Estimated by a model fitted to DFT

surrogate r2SCAN+rVV10 gives RbHoO2(0001) [R-3m] with a Hf3Si2(100) [P4/mbm] overlayer (remark: this method failed a lab check: work of separation) a work of separation of 0.4 J/m².

surrogate r2SCAN+rVV10 predicts that Sn(100) on Ni2Si(101) (Co2Si structure) (remark: this method has passed no lab check, and failed one on pairs that react) has a work of separation of 2 J/m².

surrogate r2SCAN+rVV10 gives CuInTe2(110) [I-42d] with a ZrTe(10-10) [P-6m2] overlayer (remark: this method failed a lab check: work of separation) a work of separation of 0.2 J/m².

surrogate r2SCAN+rVV10 gives Fm-3m Ag(110) on P4/mbm Ta3B2(100) a work of separation of 2.7 J/m².